Machine-learning estimates

When RbP (space group P2_12_12_1) is calculated with ML-r²SCAN+rVV10, the hole eff. mass (c direction) is 2.86 m_0.
We ran ML-r2SCAN on LaAl3N4 (space group R-3m) and found that its hole eff. mass (c direction) is 3.2 m_0.
When In3TeH7 (space group P3m1) is calculated with ML-r²SCAN+rVV10, the hole eff. mass (c direction) is 2.49 m_0.
We ran ML-r2SCAN on Mg3Cd15Te4Se14 (space group P-1) and found that its hole eff. mass (c direction) is 1.33 m_0.
When LiBi4BPdO10 (space group P-3) is calculated with ML-r2SCAN, the hole eff. mass (c direction) is 2.46 m_0.
We ran ML-r2SCAN on GaSbF4 (space group I-42m) and found that its hole eff. mass (c direction) is 2.08 m_0.
When CaThH6 (space group P-31c) is calculated with ML-r²SCAN+rVV10, the hole eff. mass (c direction) is 0.72 m_0.
We ran ML-r2SCAN on TlNpF5 (space group Immm) and found that its hole eff. mass (c direction) is 28.2 m_0.
When KUGeO5 (space group C2/c) is calculated with ML-r²SCAN+U, the hole eff. mass (c direction) is 28.5 m_0.
We ran ML-r2SCAN on ordered Cs0.5Na0.5BeF3 (space group C2) and found that its hole eff. mass (c direction) is 11.7 m_0.
When Cs2GdScSeS3 (space group P-3m1) is calculated with ML-r²SCAN+rVV10, the hole eff. mass (c direction) is 7.0 m_0.
We ran ML-r²SCAN+rVV10 on P2N6H10S (space group P2_1/c) and found that its hole eff. mass (c direction) is 4.3 m_0.
When Ca2MnSb2 (space group Ibam) is calculated with ML-r2SCAN, the hole eff. mass (c direction) is 0.68 m_0.
When K3La3HfS8 (space group R-3m) is calculated with ML-r²SCAN+rVV10, the hole eff. mass (c direction) is 8.0 m_0.
We ran ML-r²SCAN+rVV10 on Cs3K4TlI8 (space group C2221) and found that its hole eff. mass (c direction) is 2.72 m_0.
We ran ML-r²SCAN+rVV10 on Hf2TiBi2Se3S6 (space group C2/m) and found that its hole eff. mass (c direction) is 0.65 m_0.